Estimates, from a fitted model

Columns: ML-estimated phonon thermal conductivity [W/(m K)]; ML-estimated Debye temperature [K]; ML-estimated bulk modulus [GPa]
NaAlFeTe3: 1.1 162 23
Cu0.01Bi2Te1.99Se0.01S: 0.8 167 39
In2Ni: 3.1 268 90
ZrSbI [P3m1]: 2.8 171 27
Ti3SnSb7: 2.0 283 80
La3Ni8Sb4: 2.2 257 110
Hf0.08Nb0.92As: 14 434 170
OsAl3: 5.5 436 140
Eu5Al2Sb6: 1.1 196 41
Al0.85Ga0.15As: 32 377 74
AlSiTe3 [R-3]: 1.9 193 32
EuMgAs2: 1.9 247 49
ErSeS: 3.6 257 75
Sr3Bi6PbSe13: 0.75 184 45
RhPtAs: 5.3 282 210
Mg5Te4S: 5.4 213 44
Pb0.54Sn0.46S: 0.70 199 39
W0.5Cr0.5Mo8: 30 442 270
CoSi0.95Ge0.05: 7.8 611 210
PbBi0.66Sb1.34Te4: 0.74 162 40
Sc2Ti2CrC5: 19 760 200
NdNiP: 6.1 327 110
Ce0.91Fe0.8Ru3.2Sb11.97: 1.6 275 100
Nb0.8CoSb0.1As0.9: 4.8 389 170